# A fitted model's guesses for real and hypothetical materials

1. CsMnP2S7 [P212121]: ML-r2SCAN and HSE06 largest ωLO among the polar modes 651 cm⁻¹